Values estimated by a neural network for real and hypothetical materials (not first-principles results):

ML-DFT-HSE06 run on SrCo3(P2O7)2 in P-1 finished: high-frequency dielectric constant = 2.9
ML-HSE06 + spin-orbit coupling run on InP/In0.5Ga0.5As0.125P0.875 on InP(110) (remark: this method failed a lab check) finished: conduction band offset ΔE_c (positive if lower in InP) = -0.1 eV
ML-r2SCAN+rVV10 run on rock salt-structured NaCl(110) covered by K(110) (remark: this method failed a lab check) finished: interfacial cleavage energy = 0.2 J m⁻²
ML-DFT-r2SCAN run on Hf4ZrPd in P4/mmm finished: bulk modulus B = 116 GPa
ML-DFT-r2SCAN run on Y4GeCBi in Cmcm finished: plasma frequency = 2.4 eV
ML-DD-RSH-CAM run on Ge2SiP3 in C2/m, S-on-P substitution (remark: further charges may be stable) finished: (1+/0) CTL above the VBM = 1.2 eV
ML-DFT-r2SCAN run on GaVO4 in C2221 finished: shear modulus of elasticity = 12 GPa
ML-DFT-HSE06 run on Ba4ScSe2 in Cmcm finished: estimated E_g = 0.0 eV
ML-r2SCAN+rVV10 run on Ir(110)/WSSe monolayer (S side down) finished: unrelaxed separation energy per unit area = 1.7 J m⁻²
ML-DFT-r2SCAN run on Lu6Sc5SiO17N in Cm (remark: without LO-TO splitting) finished: highest phonon wavenumber at q = 0 (without LO–TO splitting) = 879 1/cm
ML-DFT-r2SCAN run on Ag3Sc3TiSe8 in P2 finished: estimated E_g = 0.6 eV
ML-r2SCAN+rVV10 run on Na3I2Br in Immm, (001) surface plane finished: surface energy = 0.2 J m⁻²
ML-DFT-r2SCAN run on RbYSiO4 in P2_1/m finished: estimated E_g = 5.3 eV
ML-DFT-r2SCAN run on Sr3Mg8Zn4Si3O21 in R3m, (0001) surface plane, from the bulk band edges finished: VBM depth below vacuum = 4.9 eV
ML-r2SCAN, quasi-harmonic to first order run on SmScTeO6 in P-31c finished: r²SCAN orientation-averaged coefficient of linear thermal expansion at 300 K = 5 ×10⁻⁶ K⁻¹
ML-r2SCAN with hybrid band edges run on SiGe3–a-Be0.5Hf0.5O0.91N0.39 interface (remark: a learned potential made the glass; this method failed a lab check) finished: conduction band offset (CBO, Be0.5Hf0.5O0.91N0.39 minus SiGe3) = 2.1 eV